Rough figures, taken from calculations and perturbed at random.

We consider P-3m1 Tm2O2S(0001) on Pnma Sr2Si(001) (remark: 4f levels left out), for which the approximate r2SCAN+rVV10 with HSE06 band edges CBO (Tm₂O₂S relative to Sr₂Si) is 0.48 eV.
The predicted CBO (CaF₂ relative to GeSb₂Te₄) for a fluorite CaF₂(111)/rhombohedral GeSb₂Te₄(0001) stack, using approximate r2SCAN+rVV10 with HSE06 band edges, is 4.00 eV.
Entry for an orthorhombic InGaN₂(100) [wurtzite (11-20)]/trigonal Mg₃Nb₆O₁₁(0001) stack: approximate r2SCAN+rVV10 with HSE06 band edges CBO (InGaN₂ relative to Mg₃Nb₆O₁₁) = -1.49 eV.
In this work, the CBO (Cu₂CdGeTe₄ relative to PbZrO₃) for I-42m Cu2CdGeTe4(001) on Pbam PbZrO3(001) at the approximate r2SCAN+rVV10 with HSE06 band edges level is about -0.99 eV.
The approximate r2SCAN+rVV10 with HSE06 band edges functional places the CBO (Sr₂ZnN₂ relative to Sr₃BiN) for a tetragonal Sr₂ZnN₂(001)/antiperovskite Sr₃BiN(100) stack at 0.33 eV.
Estimated CBO (La₂Si₂O₇ relative to BaTiO₃) for a monoclinic La₂Si₂O₇(011)/rhombohedral BaTiO₃(11-20) stack (approximate r2SCAN+rVV10 with HSE06 band edges): about 2.47 eV.
The entry for a cubic CsPbBr₃(100)/hexagonal InN(11-20) stack records the approximate r2SCAN+rVV10 with HSE06 band edges CBO (CsPbBr₃ relative to InN) as about 1.42 eV.
Note that the approximate r2SCAN+rVV10 with HSE06 band edges CBO (AlF₃ relative to Ca₂Sn) for a rhombohedral AlF₃(01-12)/orthorhombic Ca₂Sn(100) stack is 0.37 eV.
Property: CBO (MoO₃ relative to GeTe); system: an orthorhombic MoO₃(100)/cubic GeTe(100) stack; approximate r2SCAN+rVV10 with HSE06 band edges value: 0.23 eV.
Checked the approximate r2SCAN+rVV10 with HSE06 band edges CBO (Li₂Se relative to SnSb₂Te₄) for a cubic Li₂Se(111)/rhombohedral SnSb₂Te₄(0001) stack and got 2.97 eV.
Based on approximate r2SCAN+rVV10 with HSE06 band edges, the CBO (HgCdO₂ relative to RuAs₂) for a monoclinic HgCdO₂(100)/orthorhombic RuAs₂(010) stack is estimated at 0.0 eV.
Estimated CBO (ScAuSn relative to Ga₂AsP) for a cubic ScAuSn(110)/tetragonal Ga₂AsP(100) [zincblende (110)] stack (approximate r2SCAN+rVV10 with HSE06 band edges): -0.8 eV.
With exchange and correlation described by approximate r2SCAN+rVV10 with HSE06 band edges, the CBO (CuRhO₂ relative to CaSO₄) for a rhombohedral CuRhO₂(10-14)/orthorhombic CaSO₄(100) stack is -3.5 eV.
With the approximate r2SCAN+rVV10 with HSE06 band edges functional, the CBO (HfO₂ relative to GaN) for a cubic HfO₂(111)/cubic GaN(110) stack works out to 1.21 eV.
Method: approximate r2SCAN+rVV10 with HSE06 band edges; property: CBO (InSb relative to BaTiO₃); structure: a cubic InSb(110)/rhombohedral BaTiO₃(11-20) stack; value: about -1.04 eV.
For R-3m YOF(0001) on P42/mnm MnF2(100), the CBO (YOF relative to MnF₂) at the approximate r2SCAN+rVV10 with HSE06 band edges level of theory is about 1.17 eV.
The approximate r2SCAN+rVV10 with HSE06 band edges functional places the CBO (InGaO₃ relative to ZnSe) for P63/mmc InGaO3(11-20) on F-43m ZnSe(110) at -1.19 eV.
Property: CBO (BaHfN₂ relative to ScPO₄); system: a tetragonal BaHfN₂(001)/tetragonal ScPO₄(110) stack; approximate r2SCAN+rVV10 with HSE06 band edges value: about 1.1 eV.
